Surrogate-model predictions

According to ML-predicted HSE06, C replacing an O atom next to Zn replacing a Si atom in α-quartz SiO2 (remark: shallow levels aren't counted) has a ε(-3/-4) − E_V of 6.85 eV.
At the ML-HSE06 level, Si on the Ga sublattice and an extra Be atom between lattice sites on neighbouring sites in wurtzite GaN (P63mc) (remark: shallow levels aren't counted) shows a position of the +3/+1 level above the VBM of 2.81 eV.